(101)-oriented orthorhombic Sr₃Rh₂Sn₇ surface [Cmmm, orthorhombic] by ML-DFT-r2SCAN -> work function 3.68 eV
orthorhombic ZnRhSi [Pnma, orthorhombic] by ML-DFT-r2SCAN -> resistivity at 300 K 29.3 μΩ cm
a-Ti₁₇Sn₅Te₄₁S₃₇ by ML-r2SCAN+rVV10 (remark: a learned potential made the glass) -> formation energy -0.42 eV/atom
cubic K₆CaCl₈ [Fm-3m, cubic] by ML-r2SCAN+rVV10 -> predicted band gap 5.92 eV
film of amorphous SiN₀.₅₂O₁.₂₂ on 1L-MoSe₂ by ML-r2SCAN with hybrid band edges (remark: a learned potential made the glass; this method failed a lab check) -> electron barrier 2.26 eV
Ir3Sb on amorphous ZrO2 by ML-DFT-r2SCAN (remark: a learned potential made the glass; this method failed a lab check) -> effective work function 4.75 eV
Fd-3m SrPd2(100) on P63/mmc Ti(0001) by ML-r2SCAN+rVV10 (remark: this method failed a lab check) -> work of separation 3.27 J/m²
(0001)-oriented trigonal Zn₄Ti₃N₄ surface [P-3m1, trigonal] by ML-RPBE -> adsorption energy of OH by RPBE -0.49 eV
(10-11)-oriented hexagonal KCaO₂ surface [P6₃/mmc, hexagonal] by ML-DFT-r2SCAN -> ionization potential 2.13 eV
film of amorphous Y₀.₇La₀.₃O₁.₂₉N₀.₁₄ on GaAs by ML-r2SCAN with hybrid band edges (remark: a learned potential made the glass; this method failed a lab check) -> electron barrier 1.58 eV
C6H6N4S4 [C2/c], O on N's site by ML-r2SCAN with HSE06 band edges (remark: further charges may be stable) -> transition level above valence band (+1/0) 1.60 eV
monoclinic HgMg₂Te₃ [Cc, monoclinic] by ML-DFT-r2SCAN (remark: without LO-TO splitting) -> highest zone-center phonon 260 cm-1